A fitted model's guesses for materials that may not exist (not simulated directly).

Calculations on bilayer FeNiTi4 with ML-r2SCAN+rVV10 (remark: this method failed a lab check) yield a work of separation W_sep of 0.395 J m-2.
Calculations on the (0001) surface of RhSn in P6/mmm with ML-r2SCAN yield an E_vac − E_F of 4.55 eV.
Calculations on ZnTe₀.₀₆₂₅Se₀.₉₃₇₅/Cd₀.₆₈₇₅Zn₀.₃₁₂₅Se on a (001) InP substrate with ML-HSE06 with spin–orbit coupling (remark: this method failed a lab check) yield a valence band offset ΔE_v (positive if lower in Zn₀.₃₁₂₅Cd₀.₆₈₇₅Se) of 0.19 eV.
With ML-r2SCAN, we obtain for Ti3Pd5 on CdTe(001) an interfacial energy per unit area (γ_int) of 0.49 J m-2.
With ML-r2SCAN on a learned potential's paths, we obtain for Sc diffusing interstitially in Sc₂Ti₂Si₂PdPt in P1 (path: the easiest) a diffusion barrier of 0.82 eV.
Calculations on a F-for-S substitution (FS) in Tl₂SiS₃ in P1̄ (growth conditions most conducive to defect formation) with ML-r2SCAN+rVV10 with HSE06 band edges (remark: further charges may be stable) yield a defect formation energy E^f for a mid-gap Fermi level of 0.51 eV.
Calculations on the (001) surface of Na2AgHF4 in P4/mmm with ML-r2SCAN yield a surface formation energy of 0.32 J m-2.
Calculations on Na₄NiTeO₆ in P1̄ with ML-r2SCAN+U and HSE06 yield an ε(0) of 9.0.
Calculations on Sc₄BiSIBr₆ in P1̄ with ML-HSE06 yield an optical permittivity ε_opt of 5.60.
With ML-r2SCAN+rVV10, we obtain for a (100)-oriented surface of KZnGaAs₂ in Pnma an ionization potential of 3.05 eV.
With ML-r2SCAN with HSE06 band edges, we obtain for a film of NiAs on 6H-SiC (0001) (remark: this method failed a lab check) an electron barrier height of 0.92 eV.
Calculations on TlBr2 in Pnna with ML-r2SCAN+rVV10 yield a hole mass of 2.55 m_e.
With ML-HSE06, we obtain for a (101)-oriented surface of Rb₂PbWF₁₀ in Cc (from the bulk band edges) an ionization potential of 8.52 eV.
Calculations on amorphous Zr-La-O (cation ratio Zr:La = 93:7) with ML-r2SCAN+rVV10 (remark: a learned potential made the glass) yield an E_form of -3.68 eV atom⁻¹.
Calculations on a (001)-oriented surface of CdCON₂H₄Cl₂ in P1̄ with ML-r2SCAN yield an ionization potential of 7.39 eV.
Calculations on V(O) migration in ordered Hf₀.₅Zr₀.₅O₂ in P1̄ (ion charge: -2, path: the easiest) with ML-HSE06 on a learned potential's paths yield a diffusion barrier of 0.79 eV.